Surrogate-model predictions

| compound | functional | remark | result |
|---|---|---|---|
| film of bcc tungsten(100) on AlGaAs2(100) [zincblende (110)] | ML-estimated r2SCAN+rVV10 | this method failed a lab check: work of separation | interface separation energy 3.46 J/m² |
| film of CoPt(101) on La2BiO2(103) | ML-estimated r2SCAN+rVV10 | - | interface separation energy 1.8 J/m² |
| film of chromium(110) on NdCd(100) | ML-estimated r2SCAN+rVV10 | - | interface separation energy 2.74 J/m² |
| I4/m Ti5Se4(110) on P2/c YTaO4(11-1) | ML-estimated r2SCAN+rVV10 | this method failed a lab check: work of separation | interface separation energy 0.86 J/m² |
| film of ScPt(111) on iron carbide (110) | ML-estimated r2SCAN+rVV10 | - | interface separation energy 3.19 J/m² |
| film of NdCd(100) on MgAu(111) | ML-estimated r2SCAN+rVV10 | - | interface separation energy 2.57 J/m² |
| Pnma NaMgF3(010) on Cmcm InPO4(011) | ML-estimated r2SCAN+rVV10 | - | interface separation energy 1.09 J/m² |
| film of terbium arsenide (100) on arsenic triselenide (010) | ML-estimated r2SCAN+rVV10 | this method failed a lab check: work of separation | interface separation energy 0.47 J/m² |
| film of monoclinic molybdenum dioxide (10-1) on thorium(111) | ML-estimated r2SCAN+rVV10 | - | interface separation energy 3.5 J/m² |
| potassium(110) in contact with O-terminated PdCoO2(0001) (delafossite type) | ML-estimated r2SCAN+rVV10 | this method has passed no lab check, and failed one on pairs that react | work of interfacial separation per unit area 2.74 J/m² |
| film of TbZn(100) on praseodymium niobate (22-1) | ML-estimated r2SCAN+rVV10 | this method failed a lab check: work of separation | interface separation energy 2.01 J/m² |
| film of BaMoO3(110) on Bi2Al4O9(010) | ML-estimated r2SCAN+rVV10 | this method failed a lab check: work of separation | interface separation energy 0.92 J/m² |